Predictions of a model fitted to DFT for materials that may not exist:

an ML model of a dielectric-dependent hybrid + SOC predicts that the NaTaO3–SrHfO3 heterointerface, coherently strained to (001)-oriented SrTiO3 (remark: this method failed a lab check) has a VBO (NaTaO3 relative to SrHfO3) of 0.08 eV.
an ML model of a dielectric-dependent hybrid + SOC gives the Ba0.5Pb0.5Hf0.75Sn0.25O3–KTaO3 heterointerface, coherently strained to (001)-oriented YInO3 (remark: this method failed a lab check) a VBO (Ba0.5Pb0.5Hf0.75Sn0.25O3 relative to KTaO3) of 0.52 eV.
an ML model of a dielectric-dependent hybrid + SOC predicts that SrSnO3/KTa0.5Nb0.5O3 on SrHf0.25Ti0.75O3(001) (remark: this method failed a lab check) has a VBO (SrSnO3 relative to KTa0.5Nb0.5O3) of -0.59 eV.
an ML model of a dielectric-dependent hybrid + SOC gives the β-(In0.25Ga0.75)2O3–β-AlIn0.25Ga0.75O3 heterointerface, coherently strained to (010)-oriented β-Y2O3 (remark: this method failed a lab check) a VBO (β-In0.5Ga1.5O3 relative to β-AlIn0.25Ga0.75O3) of 0.09 eV.
an ML model of a dielectric-dependent hybrid + SOC gives KTaO3/PbZrO3 on La0.5Y0.5Sc0.75Lu0.25O3(001) (remark: this method failed a lab check) a VBO (KTaO3 relative to PbZrO3) of -0.89 eV.
an ML model of a dielectric-dependent hybrid + SOC predicts that the LaAlO3–AgNb0.75Sb0.25O3 heterointerface, coherently strained to (001)-oriented LaGaO3 (remark: this method failed a lab check) has a VBO (LaAlO3 relative to AgNb0.75Sb0.25O3) of -0.67 eV.
an ML model of a dielectric-dependent hybrid + SOC gives the KNbO3–LaAlO3 heterointerface, coherently strained to (001)-oriented BaSn0.75Ge0.25O3 (remark: this method failed a lab check) a VBO (KNbO3 relative to LaAlO3) of 0.09 eV.
an ML model of a dielectric-dependent hybrid + SOC gives the β-Al0.75In0.5Ga0.75O3–β-Ga2O3 heterointerface, coherently strained to (010)-oriented β-Sc2O3 (remark: this method failed a lab check) a VBO (β-Al0.75In0.5Ga0.75O3 relative to β-Ga2O3) of 0.08 eV.
an ML model of a dielectric-dependent hybrid + SOC predicts that the β-(Al0.375Ga0.625)2O3–β-Al0.5In0.25Ga1.25O3 heterointerface, coherently strained to (−201)-oriented β-Al1.25In0.25Ga0.5O3 (remark: this method failed a lab check) has a VBO (β-Al0.75Ga1.25O3 relative to β-Al0.5In0.25Ga1.25O3) of -0.31 eV.
an ML model of a dielectric-dependent hybrid + SOC predicts that LaGa0.25In0.75O3/CaSnO3 on BiInO3(001) (remark: this method failed a lab check) has a VBO (LaGa0.25In0.75O3 relative to CaSnO3) of 0.80 eV.
an ML model of a dielectric-dependent hybrid + SOC gives La0.5Y0.5GaO3/AgNbO3 on KTa0.5Nb0.5O3(001) (remark: this method failed a lab check) a VBO (La0.5Y0.5GaO3 relative to AgNbO3) of -0.92 eV.
an ML model of a dielectric-dependent hybrid + SOC gives the CaSnO3–Ba0.5Pb0.5SnO3 heterointerface, coherently strained to (001)-oriented La0.5Bi0.5In0.5Y0.5O3 (remark: this method failed a lab check) a VBO (CaSnO3 relative to Ba0.5Pb0.5SnO3) of -0.59 eV.
an ML model of a dielectric-dependent hybrid + SOC gives β-Ga2O3/β-AlGaO3 on β-In0.25Ga1.75O3(010) (remark: this method failed a lab check) a VBO (β-Ga2O3 relative to β-AlGaO3) of 0.02 eV.
an ML model of a dielectric-dependent hybrid + SOC predicts that the NaTa0.75Nb0.25O3–LaAl0.5Y0.5O3 heterointerface, coherently strained to (001)-oriented Sr0.5Pb0.5Zr0.5Hf0.5O3 (remark: this method failed a lab check) has a VBO (NaTa0.75Nb0.25O3 relative to LaAl0.5Y0.5O3) of 0.26 eV.
an ML model of a dielectric-dependent hybrid + SOC gives the BaSn0.25Ti0.75O3–LaAl0.5Sc0.5O3 heterointerface, coherently strained to (001)-oriented NaTa0.5Sb0.5O3 (remark: this method failed a lab check) a VBO (BaSn0.25Ti0.75O3 relative to LaAl0.5Sc0.5O3) of 0.00 eV.
an ML model of a dielectric-dependent hybrid + SOC predicts that the LaInO3–Ba0.5Ca0.5Zr0.25Hf0.75O3 heterointerface, coherently strained to (001)-oriented PbHfO3 (remark: this method failed a lab check) has a VBO (LaInO3 relative to Ba0.5Ca0.5Zr0.25Hf0.75O3) of 0.66 eV.
an ML model of a dielectric-dependent hybrid + SOC predicts that the PbTiO3–BaSn0.25Ge0.75O3 heterointerface, coherently strained to (001)-oriented Ba0.5Pb0.5HfO3 (remark: this method failed a lab check) has a VBO (PbTiO3 relative to BaSn0.25Ge0.75O3) of 0.88 eV.
an ML model of a dielectric-dependent hybrid + SOC gives the LaAl0.75Sc0.25O3–CaSnO3 heterointerface, coherently strained to (001)-oriented BiAl0.25Sc0.75O3 (remark: this method failed a lab check) a VBO (LaAl0.75Sc0.25O3 relative to CaSnO3) of 0.80 eV.
an ML model of a dielectric-dependent hybrid + SOC predicts that the β-Al0.75In0.25GaO3–β-Al0.5In0.25Ga1.25O3 heterointerface, coherently strained to (001)-oriented β-Al0.25Ga1.75O3 (remark: this method failed a lab check) has a VBO (β-Al0.75In0.25GaO3 relative to β-Al0.5In0.25Ga1.25O3) of -0.09 eV.
an ML model of a dielectric-dependent hybrid + SOC predicts that the KTa0.25Sb0.75O3–YLuO3 heterointerface, coherently strained to (001)-oriented Ba0.5Sr0.5TiO3 (remark: this method failed a lab check) has a VBO (KTa0.25Sb0.75O3 relative to YLuO3) of -1.12 eV.
an ML model of a dielectric-dependent hybrid + SOC gives SrZrO3/KTa0.5Nb0.5O3 on CaSnO3(001) (remark: this method failed a lab check) a VBO (SrZrO3 relative to KTa0.5Nb0.5O3) of -0.28 eV.
an ML model of a dielectric-dependent hybrid + SOC predicts that the PbHf0.5Ge0.5O3–PbHfO3 heterointerface, coherently strained to (001)-oriented PbTiO3 (remark: this method failed a lab check) has a VBO (PbHf0.5Ge0.5O3 relative to PbHfO3) of -0.09 eV.
an ML model of a dielectric-dependent hybrid + SOC predicts that the SrZr0.25Sn0.75O3–Ba0.5Ca0.5TiO3 heterointerface, coherently strained to (001)-oriented SrTiO3 (remark: this method failed a lab check) has a VBO (SrZr0.25Sn0.75O3 relative to Ba0.5Ca0.5TiO3) of -0.92 eV.
an ML model of a dielectric-dependent hybrid + SOC gives the Sr0.5Pb0.5ZrO3–KTaO3 heterointerface, coherently strained to (001)-oriented KTaO3 (remark: this method failed a lab check) a VBO (Sr0.5Pb0.5ZrO3 relative to KTaO3) of 1.07 eV.
an ML model of a dielectric-dependent hybrid + SOC predicts that the β-Al0.5In0.25Ga1.25O3–β-AlIn0.25Ga0.75O3 heterointerface, coherently strained to (001)-oriented β-Al0.5Ga1.5O3 (remark: this method failed a lab check) has a VBO (β-Al0.5In0.25Ga1.25O3 relative to β-AlIn0.25Ga0.75O3) of 0.21 eV.
an ML model of a dielectric-dependent hybrid + SOC predicts that the Sr0.5Pb0.5TiO3–LaSc0.75Lu0.25O3 heterointerface, coherently strained to (001)-oriented Ba0.5Pb0.5TiO3 (remark: this method failed a lab check) has a VBO (Sr0.5Pb0.5TiO3 relative to LaSc0.75Lu0.25O3) of 0.70 eV.
an ML model of a dielectric-dependent hybrid + SOC predicts that the LaGa0.75Sc0.25O3–SrSnO3 heterointerface, coherently strained to (001)-oriented KTaO3 (remark: this method failed a lab check) has a VBO (LaGa0.75Sc0.25O3 relative to SrSnO3) of 0.71 eV.
an ML model of a dielectric-dependent hybrid + SOC gives the SrZrO3–YScO3 heterointerface, coherently strained to (001)-oriented Ca0.5Pb0.5Zr0.5Ge0.5O3 (remark: this method failed a lab check) a VBO (SrZrO3 relative to YScO3) of -0.60 eV.
an ML model of a dielectric-dependent hybrid + SOC predicts that the PbZr0.5Ti0.5O3–KTaO3 heterointerface, coherently strained to (001)-oriented BiAl0.75Ga0.25O3 (remark: this method failed a lab check) has a VBO (PbZr0.5Ti0.5O3 relative to KTaO3) of 1.39 eV.
an ML model of a dielectric-dependent hybrid + SOC predicts that the β-(Al0.75In0.25)2O3–β-(Al0.375Ga0.625)2O3 heterointerface, coherently strained to (010)-oriented β-Al0.5Ga1.5O3 (remark: this method failed a lab check) has a VBO (β-Al1.5In0.5O3 relative to β-Al0.75Ga1.25O3) of -0.25 eV.
an ML model of a dielectric-dependent hybrid + SOC gives the La0.5Y0.5Al0.25In0.75O3–NaSbO3 heterointerface, coherently strained to (001)-oriented LaGaO3 (remark: this method failed a lab check) a VBO (La0.5Y0.5Al0.25In0.75O3 relative to NaSbO3) of 1.00 eV.
an ML model of a dielectric-dependent hybrid + SOC gives the PbTiO3–Ba0.5Sr0.5Zr0.25Ti0.75O3 heterointerface, coherently strained to (001)-oriented LaScO3 (remark: this method failed a lab check) a VBO (PbTiO3 relative to Ba0.5Sr0.5Zr0.25Ti0.75O3) of 0.96 eV.